# Properties predicted by machine learning (not simulated directly)

Formula & Symmetry & System & Functional & Ionization energy [eV] \\
\hline
Cs$_3$YBiSb (110) & Pccm & from the bulk band edges & ML-r2SCAN+rVV10 & 2.10 \\
ordered Ba$_{0.5}$Ca$_{0.5}$CdHgP$_2$ (0001) & P-3 & from the bulk band edges & ML-r2SCAN+rVV10 & 4.43 \\
Sr$_4$GeI$_4$ (20-1) & C2/m & from the bulk band edges & ML-r2SCAN+rVV10 & 3.49 \\
Rb4ZnSi2O7 & P-1 & (10-1) surface, from the bulk band edges & ML-r2SCAN meta-GGA & 3.66 \\
HfSn$_4$Se$_3$O$_{16}$ (01-11) & P3 & from the bulk band edges & ML-HSE06 hybrid DFT & 7.86 \\
MgPO3F & Fm-3 & (311) surface, from the bulk band edges & ML-HSE06 hybrid DFT & 9.81 \\
Ba$_2$CrN$_3$ (001) & P-1 & from the bulk band edges & ML-r2SCAN meta-GGA & 2.46 \\
AgGa$_5$Te$_8$ (201) & P-42m & from the bulk band edges & ML-HSE06 hybrid DFT & 5.41 \\
Ga(SO$_4$)F (10-1) & C2/c & from the bulk band edges & ML-r2SCAN+U & 9.62 \\
WMo$_2$O$_8$ (010) & P-1 & from the bulk band edges & ML-HSE06 hybrid DFT & 6.85 \\
Ca$_2$CdS$_3$ (012) & Immm & from the bulk band edges & ML-HSE06 hybrid DFT & 5.52 \\
bismuth antimonate (110) & C2/c & from the bulk band edges & ML-HSE06 hybrid DFT & 7.01 \\
Cd$_3$TeSi$_2$ (311) & Fdd2 & from the bulk band edges & ML-HSE06 hybrid DFT & 5.12 \\
MgZn$_2$As$_2$ (101) & P4$_2$/nmc & from the bulk band edges & ML-HSE06 hybrid DFT & 4.31 \\
CoSc$_7$Br$_{12}$ (11-20) & R-3 & from the bulk band edges & ML-r2SCAN meta-GGA & 4.05 \\
Al2Ag4SnS2O5 & P3m1 & (10-13) surface, from the bulk band edges & ML-HSE06 hybrid DFT & 6.22 \\
K$_{15}$La$_2$Sb$_3$S$_{15}$ (010) & C2/c & from the bulk band edges & ML-r2SCAN+rVV10 & 3.72 \\
RbSbO2 & C2/c & (010) surface, from the bulk band edges & ML-r2SCAN meta-GGA & 3.74 \\
Sr4CaS5 & R-3m & (10-17) surface, from the bulk band edges & ML-r2SCAN+rVV10 & 4.85 \\
SrCoP$_2$O$_7$ (001) & Imma & from the bulk band edges & ML-r2SCAN meta-GGA & 6.29 \\
Mn5Ge4O18 & P-421m & (001) surface, from the bulk band edges & ML-HSE06 hybrid DFT & 8.13 \\
ordered Rb$_{0.5}$Li$_{0.5}$NbO$_2$ (10-13) & P-3m1 & from the bulk band edges & ML-HSE06 hybrid DFT & 2.73 \\
CaSnWO6 & P-31c & (0001) surface, from the bulk band edges & ML-HSE06 hybrid DFT & 6.72 \\
CsMnGe$_2$ClF$_{10}$ (001) & P2$_1$/m & from the bulk band edges & ML-r2SCAN+rVV10 & 6.58 \\